Surrogate-model predictions for possibly hypothetical materials (not calculations):

With ML-DFT-r2SCAN, we obtain for amorphous TiLaTaGeO$_{x}$ (Ti:La:Ta:Ge = 39:39:12:10) (remark: a learned potential made the glass) a static dielectric constant of 22.
With ML-DFT-r2SCAN, we obtain for amorphous SnBiHfGaO$_{x}$ (Sn:Bi:Hf:Ga = 66:15:12:7) (remark: a learned potential made the glass) a static dielectric constant of 16.
Calculations on amorphous Ga–As–Se (22 at.% Ga, 23 at.% As and 55 at.% Se) with ML-DFT-r2SCAN (remark: a learned potential made the glass) yield a static dielectric constant of 12.
With ML-DFT-r2SCAN, we obtain for amorphous PSiAlO$_{x}$ (P:Si:Al = 49:41:10) (remark: a learned potential made the glass) a static dielectric constant of 4.3.
Calculations on amorphous Si59La41 oxide with ML-DFT-r2SCAN (remark: a learned potential made the glass) yield a static dielectric constant of 12.
Calculations on amorphous SiZnO$_{x}$ (Si:Zn = 70:30) with ML-DFT-r2SCAN (remark: a learned potential made the glass) yield a static dielectric constant of 5.6.
Calculations on amorphous Ge–As–Se (19 at.% Ge, 21 at.% As and 60 at.% Se) with ML-DFT-r2SCAN (remark: a learned potential made the glass) yield a static dielectric constant of 9.
Calculations on amorphous TaGaPbO$_{x}$ (Ta:Ga:Pb = 59:21:20) with ML-DFT-r2SCAN (remark: a learned potential made the glass) yield a static dielectric constant of 17.
Calculations on amorphous W-Sc-O-N (cation ratio W:Sc = 92:8, N/(N+O) = 0.44) with ML-DFT-r2SCAN (remark: a learned potential made the glass) yield a static dielectric constant of 18.
Calculations on amorphous Ni68Y32 oxide with ML-DFT-r2SCAN (remark: a learned potential made the glass) yield a static dielectric constant of 15.
Calculations on amorphous Y57Nb22Al18Mg3 oxide with ML-DFT-r2SCAN (remark: a learned potential made the glass) yield a static dielectric constant of 19.
With ML-DFT-r2SCAN, we obtain for amorphous HfAlZrLuO$_{x}$ (Hf:Al:Zr:Lu = 74:12:9:5) (remark: a learned potential made the glass) a static dielectric constant of 18.
Calculations on amorphous Bi-Al-Si-O-N (cation ratio Bi:Al:Si = 59:29:12, N/(N+O) = 0.12) with ML-DFT-r2SCAN (remark: a learned potential made the glass) yield a static dielectric constant of 19.
With ML-DFT-r2SCAN, we obtain for amorphous AlHfTiO$_{x}$ (Al:Hf:Ti = 42:31:27) (remark: a learned potential made the glass) a static dielectric constant of 16.
With ML-DFT-r2SCAN, we obtain for amorphous Ge25As4S59Se12 (remark: a learned potential made the glass) a static dielectric constant of 6.1.
Calculations on amorphous InGeSnO$_{x}$ (In:Ge:Sn = 57:39:4) with ML-DFT-r2SCAN (remark: a learned potential made the glass) yield a static dielectric constant of 13.
With ML-DFT-r2SCAN, we obtain for amorphous SiKAlO$_{x}$ (Si:K:Al = 62:26:12) (remark: a learned potential made the glass) a static dielectric constant of 5.5.
With ML-DFT-r2SCAN, we obtain for amorphous (In$_{0.68}$Ga$_{0.32}$)$_{2}$O$_{3}$ (remark: a learned potential made the glass) a static dielectric constant of 15.
With ML-DFT-r2SCAN, we obtain for amorphous Al-B-Si-O-N (cation ratio Al:B:Si = 55:27:18, N/(N+O) = 0.05) (remark: a learned potential made the glass) a static dielectric constant of 6.3.
Calculations on amorphous Si60Al23Zr17 oxynitride with 27% N with ML-DFT-r2SCAN (remark: a learned potential made the glass) yield a static dielectric constant of 8.
Calculations on amorphous Ge–Sb–Se (44 at.% Ge, 9 at.% Sb and 47 at.% Se) with ML-DFT-r2SCAN (remark: a learned potential made the glass) yield a static dielectric constant of 22.
With ML-DFT-r2SCAN, we obtain for amorphous AlNaLiO$_{x}$ (Al:Na:Li = 63:22:15) (remark: a learned potential made the glass) a static dielectric constant of 8.
Calculations on amorphous Ta-La-O-N (cation ratio Ta:La = 82:18, N/(N+O) = 0.1) with ML-DFT-r2SCAN (remark: a learned potential made the glass) yield a static dielectric constant of 21.
With ML-DFT-r2SCAN, we obtain for amorphous Ga49Si32W19 oxide (remark: a learned potential made the glass) a static dielectric constant of 7.1.
Calculations on amorphous Cu72Ca17Hf11 oxynitride with 17% N with ML-DFT-r2SCAN (remark: a learned potential made the glass) yield a static dielectric constant of 15.
With ML-DFT-r2SCAN, we obtain for amorphous HfBSiTaO$_{x}$ (Hf:B:Si:Ta = 33:30:21:16) (remark: a learned potential made the glass) a static dielectric constant of 9.
Calculations on amorphous silicon niobium oxide (Nb/(Si+Nb) = 0.13) with ML-DFT-r2SCAN (remark: a learned potential made the glass) yield a static dielectric constant of 4.6.
Calculations on amorphous In76W13Zn11 oxide with ML-DFT-r2SCAN (remark: a learned potential made the glass) yield a static dielectric constant of 17.
Calculations on amorphous CaBaSiBO$_{x}$ (Ca:Ba:Si:B = 36:26:23:15) with ML-DFT-r2SCAN (remark: a learned potential made the glass) yield a static dielectric constant of 11.
With ML-DFT-r2SCAN, we obtain for amorphous Si–C–O (57 at.% Si, 33 at.% C and 10 at.% O, 2.358 g/cm3) (remark: a learned potential made the glass) a static dielectric constant of 13.
With ML-DFT-r2SCAN, we obtain for amorphous germanium titanium tellurium silicon oxide (Ge$_{0.39}$Ti$_{0.29}$Te$_{0.16}$Si$_{0.16}$O$_{2}$) (remark: a learned potential made the glass) a static dielectric constant of 10.
With ML-DFT-r2SCAN, we obtain for amorphous Sn65W19Ge16 oxide (remark: a learned potential made the glass) a static dielectric constant of 13.